Estimates from a network trained on simulations for materials that may not exist (not simulated directly)

With an ML model of a dielectric-dependent hybrid with spin–orbit coupling, we obtain for Ba0.5Pb0.5Sn0.5Ti0.5O3/SrZrO3 on SrTiO3(001) (remark: this method failed a lab check) a valence band lineup (first layer measured from the second layer) of 0.85 eV.
Calculations on Sr₉Be₄Al₂₀Fe₂Ni₁₂ (I-43m) with ML-PBEsol with spin–orbit coupling yield a bulk resistivity at room temperature of 66 μΩ-cm.
With ML-r2SCAN, we obtain for crystalline HfTiC2 on amorphous ZrO2 (remark: a learned potential made the glass; this method failed a lab check) an effective work function of 4.59 eV.
With ML-r2SCAN, we obtain for CuPdTe₄ (P2/m) a bulk resistivity at room temperature of 33.9 μΩ-cm.